Calculated results with some random noise added

Crystal  Space group  Case  Theory  Remark  Result
LaAlO3  R-3c  Fe migration by the interstitial mechanism, rhombohedral, charge +3, unpaired electrons: 3  approximate r2SCAN  -  migration energy (E_m) parallel to [1 2 -1] 2.47 eV
zircon (ZrSiO4)  -  La–H complex (La(Zr)–H(i))  approximate HSE06  -  (0/2+) defect level below the bottom of the conduction band 6.58 eV
MgO  Fm-3m  B on Mg's site next to Ti on Mg's site  approximate HSE06  B_Mg–Ti_Mg can rearrange into a lower defect  (2+/3+) defect level above the top of the valence band 3.47 eV
wurtzite AlN  P63mc, hexagonal  Ti–Zr complex (Ti(Al)–Zr(Al))  approximate HSE06  -  (0/+) defect level above the top of the valence band 4.12 eV
polar orthorhombic HfO2  Pca21, orthorhombic  Hf-vacancy-assisted migration of Hf-site W, -2 charge state  approximate HSE06  -  migration energy (E_m) parallel to [1 0 0] 2.72 eV
ordered Hf0.5Zr0.5O2  Pc, monoclinic  Ti–H complex (Ti(Hf)–H(i)), alloy with ordered site occupancy  approximate HSE06  -  binding energy E_b ((Ti(Hf)-H(i)) (q = -2) formed from Ti(Hf) (q = -1) + H(i) (q = -1), energy released on pairing) -0.14 eV
2H-WS2  -  Cl–Cl complex (Cl(S)–Cl(S))  approximate HSE06  -  binding energy E_b ((Cl(S)-Cl(S)) (q = 0) formed from Cl(S) (q = 0) + Cl(S) (q = 0), energy released on pairing) 0.37 eV
m-ZrO2  -  C–Sc complex (C(O)–Sc(Zr))  approximate HSE06  -  binding energy E_b ((C(O)-Sc(Zr)) (q = +1) formed from C(O) (q = +2) + Sc(Zr) (q = -1), energy released on pairing) 0.76 eV
Ni  Fm-3m  Pd migration by the vacancy mechanism, fcc, on Ni's site, paired with a vacancy of Ni  approximate r2SCAN  -  E_m (3D) 1.05 eV
rutile SnO2  -  N–Nb complex (N(O)–Nb(Sn))  approximate HSE06  -  binding energy E_b (neutral defects, energy released on pairing) 1.25 eV
diamond-cubic Ge  Fd-3m  P on Ge's site next to P on Ge's site  approximate HSE06  -  binding energy E_b (p-type limit, E_F = E_v, energy released on pairing) -0.93 eV
zinc-blende GaAs  F-43m, cubic  Cu–N complex (Cu(Ga)–N(As))  approximate HSE06  -  binding energy E_b (neutral defects, energy released on pairing) 0.38 eV
ordered zinc-blende In0.5Ga0.5As  P-4m2, tetragonal  Hf(i) migration, +2 charge state  approximate r2SCAN  -  migration energy barrier E_m parallel to the (0 0 1) plane 0.8 eV
2H-WSe2  -  Cl–H complex (Cl(Se)–H(i))  approximate HSE06  -  (0/+) defect level above the top of the valence band 0.25 eV
sapphire (Al2O3)  -  Y–vacancy complex (Y(Al)–V(O))  approximate HSE06  -  binding energy E_b ((Y(Al)-V(O)) (q = +1) formed from Y(Al) (q = 0) + V(O) (q = +1), energy released on pairing) 0.89 eV
bixbyite Y2O3  Ia-3, cubic  Mn(i) migration, +3 charge state, unpaired electrons: 4  approximate HSE06  r2SCAN's barrier changed by -0.33 eV from the smaller supercell to the larger, so it may not be converged in the cell's size  E_m (3D) 0.93 eV
diamond cubic Si  -  C–H complex (C(i)–H(i))  approximate HSE06  -  binding energy E_b ((C(i)-H(i)) (q = +1) formed from C(i) (q = 0) + H(i) (q = +1), energy released on pairing) 2.38 eV
beta-Ga2O3  C2/m  Hf on Ga's site next to Li on Ga's site  approximate HSE06  -  (0/+) defect level above the top of the valence band 0.72 eV
alpha-quartz SiO2  -  C–Na complex (C(O)–Na(i))  approximate HSE06  C_O–Na_i(+3) may not be converged; C_O–Na_i(+2) may not be converged; the host may rearrange around C_O–Na_i(+3)  (2+/3+) defect level below the bottom of the conduction band 6.52 eV
C  Fd-3m, cubic  S–S complex (S(C)–S(C))  approximate HSE06  -  binding energy E_b ((S(C)-S(C)) (q = -1) formed from S(C) (q = -1) + S(C) (q = 0), energy released on pairing) 3.07 eV
tetragonal SrTiO3  -  Sc–vacancy complex (Sc(Ti)–V(O))  approximate HSE06  sensitive to the host's soft mode; the perfect host can distort, which the reference lacks  binding energy E_b (E_F = E_v + E_g/2, energy released on pairing) -0.04 eV
hexagonal La2O3  P-3m1, trigonal  F–Ge complex (F(O)–Ge(La))  approximate HSE06  the host may rearrange around F_O–Ge_La(-2)  (2−/0) defect level above the top of the valence band 4.39 eV
bixbyite In2O3  -  Ti–Zn complex (Ti(In)–Zn(In))  approximate HSE06  -  binding energy E_b (neutral defects, energy released on pairing) 2.98 eV
alpha-GaN  -  In–F complex (In(Ga)–F(i))  approximate HSE06  In_Ga–F_i can rearrange into a lower defect; F_i can rearrange into a lower defect  binding energy E_b (n-type limit, E_F = E_c, energy released on pairing) 0.15 eV
zinc-blende AlAs  F-43m, cubic  interstitial vanadium diffusion, neutral, unpaired electrons: 5  approximate r2SCAN  -  E_m (3D) 0.71 eV
alpha-quartz GeO2  P3121, trigonal  Hf–Y complex (Hf(Ge)–Y(Ge))  approximate HSE06  the host may rearrange around Hf_Ge–Y_Ge(+1); a lower state of Hf_Ge–Y_Ge(+1) may be missing; the host may rearrange around Hf_Ge–Y_Ge(+2)  (+/2+) defect level above the top of the valence band 0.38 eV
zinc-blende SiGe  F-43m  Sn on Ge's site next to a vacancy of Si, an ordered alloy  approximate HSE06  -  (2−/−) defect level above the top of the valence band 0.97 eV
4H-SiC  -  B–C complex (B(Si)–C(Si))  approximate HSE06  -  binding energy E_b ((B(Si)-C(Si)) (q = -1) formed from B(Si) (q = -1) + C(Si) (q = 0), energy released on pairing) 0.31 eV
tetragonal SnO  P4/nmm, tetragonal  Ru(i) migration, +1 charge state, unpaired electrons: 1  approximate r2SCAN  The search reached its limit of time before it had tried every likely hop, so a lower path is likelier than usual  migration energy barrier E_m parallel to the (0 0 1) plane 0.65 eV
zincite (ZnO)  -  Al–vacancy complex (Al(Zn)–V(Zn))  approximate HSE06  -  binding energy E_b ((Al(Zn)-V(Zn)) (q = 0) formed from Al(Zn) (q = +1) + V(Zn) (q = -1), energy released on pairing) 1.16 eV
cubic Sc2O3  -  Zr–H complex (Zr(Sc)–H(i))  approximate HSE06  -  binding energy E_b (neutral defects, energy released on pairing) 3.46 eV
h-BN  -  O–O complex (O(N)–O(N))  approximate HSE06  the host may rearrange around O_N–O_N(-2)  binding energy E_b (n-type limit, E_F = E_c, energy released on pairing) 2.6 eV